Within ML-DFT-r2SCAN, MgZnAl4O8 (No. 160) is found to have a pressure derivative of the band gap of 36 meV/GPa.
KGa9O14 (No. 14) was studied in ML-DFT-r2SCAN, where its pressure derivative of the band gap equals 48 meV/GPa.
K2CdF4 (Immm) was studied in ML-DFT-r2SCAN, where its pressure derivative of the band gap equals 25 meV/GPa.
La3MnAlS7 (No. 173) was studied in ML-DFT-r2SCAN, where its pressure derivative of the band gap equals -15 meV/GPa.
NaSn(HAsO4)F (No. 62) was studied in ML-r²SCAN+rVV10, where its pressure derivative of the band gap equals -42 meV/GPa.
NiMnO3 (No. 148) was studied in ML-r²SCAN+U, where its pressure derivative of the band gap equals 9 meV/GPa.
Ba2AgCrS2F2 (No. 115) was studied in ML-DFT-r2SCAN, where its pressure derivative of the band gap equals 19 meV/GPa.
Within ML-r²SCAN+rVV10, TlGeBr3 (No. 62) is found to have a pressure derivative of the band gap of -88 meV/GPa.